crystal & symmetry & functional & reflectance (550 nm) [%] \\
\hline
La3PtSr11 & P4/mmm & ML-DFT (r2SCAN) & 61.6 \\
MgIrZn4 & P6/mmm, no. 191 & ML-DFT (r2SCAN) & 54.8 \\